Machine-learning estimates, not calculations

Task: estimate the estimated HSE06 result for P substituting for Hf beside substitutional Ba on the Hf sublattice in m-HfO2 (remark: shallow levels aren't counted).
Answer: transition level above valence band (-1/-3) 4.56 eV

Q: What does surrogate HSE06 give for the nearest-neighbour pair of La on the Hf sublattice and interstitial Co in Hf0.5Zr0.5O2 in hafnia's polar orthorhombic form, with Hf and Zr in alternate (001) planes?
A: The binding energy (positive if they attract) (La_Hf(-1) + Co_i(-1) → La_Hf–Co_i(-2)) is 0.26 eV.

Task: estimate the estimated r2SCAN result for the Fe interstitial [+1] in orthorhombic Si2N2O.
Answer: hopping barrier for long-range diffusion 0.46 eV

Q: What does surrogate HSE06 give for Ca on Si's site next to interstitial Na in quartz (SiO2) (P3221)?
A: The reaction energy gain for Ca_Si(-1) + Na_i(+1) → Ca_Si–Na_i(0) is 1.82 eV.

Q: What does ML-estimated HSE06 give for interstitial C next to interstitial Cl in diamond cubic Si (Fd-3m)?
A: The binding energy (positive if they attract) (C_i(0) + Cl_i(+1) → C_i–Cl_i(+1)) is 1.6 eV.

Task: estimate the ML-predicted HSE06 result for a complex of scandium substituting for gallium and a nitrogen interstitial in wurtzite GaN.
Answer: neutral binding energy 0.52 eV

Task: estimate the ML-predicted HSE06 result for a nearest-neighbor pair of Si at a Ga site and Nb in place of one Ga atom in β-Ga2O3.
Answer: neutral binding energy 0.01 eV

Task: estimate the ML-estimated HSE06 result for a Fe atom occupying a Zn site beside a C_O substitution in zincite (ZnO) (remark: shallow levels aren't counted).
Answer: ε(+2/+1) − E_V 0.69 eV

Q: What does ML-HSE06 give for Ca at a site normally held by Be next to the Li_i defect in wurtzite BeO?
A: The binding energy for all-neutral constituents is 0.64 eV.

Task: estimate the surrogate HSE06 result for the Ga vacancy with one Zr atom in place of a host Ga atom as its nearest neighbour in zinc-blende GaAs.
Answer: energy lowering upon pairing, Zr_Ga(+1) + v_Ga(-1) → Zr_Ga–v_Ga(0) 0.54 eV

Task: estimate the ML-HSE06 result for the 1NN complex of Mo substituting for Al with a single Cu interstitial in alpha-Al2O3 (R-3c).
Answer: Fermi-level-dependent binding energy at the conduction band's bottom 1.25 eV

Q: What does ML-HSE06 give for Nb on the Ca sublattice immediately neighbouring N at a site normally held by F in CaF2 (Fm-3m)?
A: The binding energy of the -1 complex is 2.4 eV.

Task: estimate the estimated HSE06 result for a tin atom occupying a silicon site next to a copper interstitial in 4H-SiC (remark: shallow levels aren't counted).
Answer: (+1/-1) level measured from the valence band maximum 2.64 eV

Task: estimate the ML-HSE06 hybrid DFT result for Al replacing Zr next to an interstitial vanadium atom in baddeleyite (ZrO2) (remark: shallow levels aren't counted).
Answer: transition level below conduction band (0/-1) 0.81 eV

Task: estimate the ML-estimated HSE06 result for La on B's site next to P on B's site in hexagonal BN.
Answer: energy lowering upon pairing, La_B(0) + P_B(+1) → La_B–P_B(+1) 0.86 eV

Q: What does estimated r2SCAN give for Pt(i) in the 0 charge state in SnO (tetragonal)?
A: The migration barrier is 0.85 eV.

Task: estimate the ML-predicted HSE06 result for one Nb atom in place of a host Sn atom and one Ta atom in place of a host Sn atom side by side in rutile SnO2 (P42/mnm).
Answer: energy gain upon Nb_Sn(+1) + Ta_Sn(+1) → Nb_Sn–Ta_Sn(+2) -0.22 eV

Task: estimate the estimated HSE06 result for O substituting for Ge as a nearest neighbour of the Ag-on-Ge substitution in rutile GeO2 (remark: shallow levels aren't counted).
Answer: -2/-3 ionization level above the VBM 2.6 eV

Task: estimate the ML-HSE06 result for Re substituting Zn and migrating via a Zn vacancy carrying total charge -2 in zinc-blende ZnTe.
Answer: hopping barrier for long-range diffusion 1.67 eV

Task: estimate the surrogate HSE06 result for phosphorus substituting for indium beside a lanthanum atom occupying an indium site in zinc-blende InP.
Answer: pair binding energy at total charge 0 0.37 eV

Q: What does estimated HSE06 give for the nearest-neighbour configuration of one Na atom in an interstitial position and interstitial C in periclase (MgO) (remark: shallow levels aren't counted)?
A: The +5/+3 thermodynamic level (from VBM) is 1.14 eV.

Task: estimate the ML-estimated r2SCAN result for As_Ti–V_Ti pair in TiSi2 (C54).
Answer: activation energy for migration 3.64 eV

Task: estimate the estimated HSE06 result for Cd on Ga's site next to interstitial Cr in 3C-GaP.
Answer: neutral binding energy 2.05 eV

Task: estimate the ML-predicted HSE06 result for one La atom in place of a host Hf atom next to the Be_Hf substitutional defect in zircon-type HfSiO4.
Answer: binding energy (positive if they attract) (Be_Hf(-1) + La_Hf(-1) → Be_Hf–La_Hf(-2)) 0.49 eV

Task: estimate the estimated HSE06 result for the Lu-on-La substitution adjacent to W substituting for La in A-type La2O3.
Answer: binding energy (positive if they attract) (Lu_La(0) + W_La(-2) → Lu_La–W_La(-2)) 0.15 eV

Q: What does ML-predicted r2SCAN give for S_int with charge -2 in LiTaO3 (R3c) (rhombohedral)?
A: The migration barrier is 1.2 eV.

Task: estimate the surrogate HSE06 result for mobile interstitial Ta in charge state +1 in YOF (R-3m) (rhombohedral).
Answer: migration barrier 1.59 eV

Task: estimate the ML-estimated HSE06 result for a complex of Zn replacing an Y atom and interstitial N in bixbyite Y2O3.
Answer: binding energy associated with Zn_Y(-1) + N_i(+1) → Zn_Y–N_i(0) 1.44 eV

Q: What does estimated HSE06 give for a Mg atom occupying a C site paired with a Na interstitial in C (Fd-3m)?
A: The neutral binding energy is 5.96 eV.

Task: estimate the surrogate r2SCAN result for C_int carrying total charge +2 in Y3Al5O12 (garnet).
Answer: activation energy for migration 1.22 eV

Task: estimate the estimated HSE06 result for the nearest-neighbour pair of Br at a site normally held by S and the C_S substitutional defect in bulk 2H-WS2 (remark: shallow levels aren't counted).
Answer: thermodynamic charge transition level (+1/0) from the valence band 0.07 eV

Task: estimate the ML-r2SCAN result for vacancy-mediated As diffusion in TiN (Fm-3m) (rock-salt, on Ti's site, paired with a vacancy of Ti).
Answer: kinetic barrier to long-range diffusion 3.35 eV